the interface of In0.375Ga0.625As0.4375Sb0.5625 with InxGa1−xAs (x = 0.875), pseudomorphic on GaSb(001) was studied in ML-HSE06 with spin–orbit coupling (remark: this method failed a lab check), where its conduction band lineup (second layer measured from the first layer) equals -0.40 eV. the MoSSe monolayer (Se side down)/MoSi2(110) interface was studied in ML-r2SCAN+rVV10, where its Wad (unrelaxed) equals 0.77 J/m². The (0001) face of BaZr3C2N2 [R-3m] was studied in ML-DFT-r2SCAN, where its work function equals 2.24 eV. Within ML-r2SCAN+rVV10, Gd4Ti4Br3ClO12 [Cc] (remark: without LO-TO splitting) is found to have a highest Γ-point phonon frequency of 851 cm⁻¹.